# Estimates from a network trained on simulations for materials that may not exist (not first-principles results)

We ran ML-HSE06 + spin-orbit coupling on the interface of HgxCd1−xSe (x = 0.5625) with In0.6875Al0.3125As0.5P0.5, pseudomorphic on GaSb(001) (remark: this method failed a lab check) and found that its electron barrier from the first layer into the second is 0.89 eV.
When Ge0.90625Sn0.09375/Si on Si0.21875Ge0.78125(001) is calculated with ML-HSE06 + spin-orbit coupling (remark: this method failed a lab check), the electron barrier from the first layer into the second is -0.67 eV.
We ran ML-HSE06 + spin-orbit coupling on the interface of InxAl1−xAs (x = 0.375) with Al0.375Ga0.625As0.5625Sb0.4375, pseudomorphic on InP(001) (remark: this method failed a lab check) and found that its electron barrier from the first layer into the second is 0.11 eV.
When In0.125Al0.3125Ga0.5625N/Al0.1875Ga0.8125N on ZnO(0001) is calculated with ML-HSE06 + spin-orbit coupling (remark: this method failed a lab check), the electron barrier from the first layer into the second is 0.18 eV.
We ran ML-HSE06 + spin-orbit coupling on the interface of GaAs1−xSbx (x = 0.5) with In0.1875Ga0.8125As0.25Sb0.75, pseudomorphic on InP(001) (remark: this method failed a lab check) and found that its electron barrier from the first layer into the second is 0.06 eV.
When the interface of InxGa1−xP (x = 0.5) with AlxGa1−xAs (x = 0.25), pseudomorphic on GaAs(001) is calculated with ML-HSE06 + spin-orbit coupling (remark: this method failed a lab check), the electron barrier from the first layer into the second is 0.02 eV.
We ran ML-HSE06 + spin-orbit coupling on Al0.25Ga0.75N/In0.375Al0.625N on GaN(10−10) (remark: this method failed a lab check) and found that its electron barrier from the first layer into the second is -0.62 eV.
When the interface of InxAl1−xAs (x = 0.1875) with InxAl1−xAs (x = 0.0625), pseudomorphic on InAs(001) is calculated with ML-HSE06 + spin-orbit coupling (remark: this method failed a lab check), the electron barrier from the first layer into the second is -0.06 eV.
We ran ML-HSE06 + spin-orbit coupling on the interface of AlxGa1−xAs (x = 0.4375) with AlAs1−xPx (x = 0.5), pseudomorphic on InP(001) (remark: this method failed a lab check) and found that its electron barrier from the first layer into the second is -0.26 eV.
We ran ML-HSE06 + spin-orbit coupling on In0.1875Al0.125Ga0.6875As0.5P0.5/In0.3125Al0.6875As on In0.6875Ga0.3125As(001) (remark: this method failed a lab check) and found that its electron barrier from the first layer into the second is 0.36 eV.
We ran ML-HSE06 + spin-orbit coupling on Al0.875Ga0.125P/In0.3125Ga0.6875As on InP(001) (remark: this method failed a lab check) and found that its electron barrier from the first layer into the second is -0.25 eV.
We ran ML-HSE06 + spin-orbit coupling on Al0.625Ga0.375Sb/In0.4375Al0.5625P0.625Sb0.375 on GaSb(001) (remark: this method failed a lab check) and found that its electron barrier from the first layer into the second is -0.40 eV.
We ran ML-HSE06 + spin-orbit coupling on the interface of AlSb with InAs1−xSbx (x = 0.0625), pseudomorphic on InAs(001) (remark: this method failed a lab check) and found that its electron barrier from the first layer into the second is -1.37 eV.
We ran ML-HSE06 + spin-orbit coupling on the interface of AlSb with HgxMg1−xS (x = 0.6875), pseudomorphic on GaAs(001) (remark: this method failed a lab check) and found that its electron barrier from the first layer into the second is -0.85 eV.
When the interface of Al0.875Ga0.125As0.0625Sb0.9375 with AlP, pseudomorphic on GaSb(110) is calculated with ML-HSE06 + spin-orbit coupling (remark: this method failed a lab check), the electron barrier from the first layer into the second is -0.95 eV.
When Si0.6875Ge0.28125Sn0.03125/Si0.96875Ge0.03125 on Ge(001) is calculated with ML-HSE06 + spin-orbit coupling (remark: this method failed a lab check), the electron barrier from the first layer into the second is -0.28 eV.
When the interface of Al0.125Ga0.875As0.6875Sb0.3125 with ZnxCd1−xS (x = 0.1875), pseudomorphic on ZnSe(001) is calculated with ML-HSE06 + spin-orbit coupling (remark: this method failed a lab check), the electron barrier from the first layer into the second is -0.65 eV.
We ran ML-HSE06 + spin-orbit coupling on the interface of Al0.625Ga0.375As0.875P0.125 with AlAs, pseudomorphic on GaAs(001) (remark: this method failed a lab check) and found that its electron barrier from the first layer into the second is -0.15 eV.
When the interface of InxGa1−xAs (x = 0.5625) with InxGa1−xSb (x = 0.5625), pseudomorphic on InAs(001) is calculated with ML-HSE06 + spin-orbit coupling (remark: this method failed a lab check), the electron barrier from the first layer into the second is 0.72 eV.
We ran ML-HSE06 + spin-orbit coupling on the interface of GaAs1−xPx (x = 0.1875) with Al0.5625Ga0.4375As0.1875P0.8125, pseudomorphic on GaAs(001) (remark: this method failed a lab check) and found that its electron barrier from the first layer into the second is -0.16 eV.
When the interface of CdSe1−xTex (x = 0.9375) with CdTe, pseudomorphic on CdS0.125Te0.875(001) is calculated with ML-HSE06 + spin-orbit coupling (remark: this method failed a lab check), the electron barrier from the first layer into the second is 0.08 eV.
We ran ML-HSE06 + spin-orbit coupling on the interface of MgTe with Hg0.375Cd0.625Se0.5625Te0.4375, pseudomorphic on CdTe(001) (remark: this method failed a lab check) and found that its electron barrier from the first layer into the second is -1.58 eV.
When the interface of GaAs1−xPx (x = 0.9375) with Al0.25Ga0.75As0.1875P0.8125, pseudomorphic on GaAs(110) is calculated with ML-HSE06 + spin-orbit coupling (remark: this method failed a lab check), the electron barrier from the first layer into the second is 0.05 eV.
When GaAs0.5Sb0.5/In0.0625Al0.875Ga0.0625As on GaAs(001) is calculated with ML-HSE06 + spin-orbit coupling (remark: this method failed a lab check), the electron barrier from the first layer into the second is -0.06 eV.
We ran ML-HSE06 + spin-orbit coupling on the interface of InxGa1−xAs (x = 0.5) with AlxGa1−xAs (x = 0.5625), pseudomorphic on GaAs(001) (remark: this method failed a lab check) and found that its electron barrier from the first layer into the second is 0.71 eV.
When the interface of In0.3125Al0.6875As0.25P0.75 with Al0.375Ga0.625As0.8125Sb0.1875, pseudomorphic on In0.375Ga0.625As(001) is calculated with ML-HSE06 + spin-orbit coupling (remark: this method failed a lab check), the electron barrier from the first layer into the second is 0.13 eV.
When the interface of InxGa1−xP (x = 0.4375) with InxAl1−xAs (x = 0.3125), pseudomorphic on In0.1875Al0.8125P(001) is calculated with ML-HSE06 + spin-orbit coupling (remark: this method failed a lab check), the electron barrier from the first layer into the second is -0.24 eV.
When the interface of In0.0625Al0.9375P0.9375Sb0.0625 with Si1−xGex (x = 0.46875), pseudomorphic on Si0.25Ge0.75(110) is calculated with ML-HSE06 + spin-orbit coupling (remark: this method failed a lab check), the electron barrier from the first layer into the second is 0.07 eV.
We ran ML-HSE06 + spin-orbit coupling on GaSb/Al0.25Ga0.75As0.125Sb0.875 on In0.6875Al0.3125As(001) (remark: this method failed a lab check) and found that its electron barrier from the first layer into the second is 0.04 eV.
We ran ML-HSE06 + spin-orbit coupling on MgS0.6875Se0.1875Te0.125/In0.875Al0.0625Ga0.0625As on InP(001) (remark: this method failed a lab check) and found that its electron barrier from the first layer into the second is -1.20 eV.
We ran ML-HSE06 + spin-orbit coupling on the interface of Si1−xGex (x = 0.40625) with Si1−xGex (x = 0.28125), pseudomorphic on Ge(110) (remark: this method failed a lab check) and found that its electron barrier from the first layer into the second is -0.08 eV.
When In0.8125Al0.1875As0.6875P0.3125/In0.125Al0.875Sb on InAs(001) is calculated with ML-HSE06 + spin-orbit coupling (remark: this method failed a lab check), the electron barrier from the first layer into the second is 0.99 eV.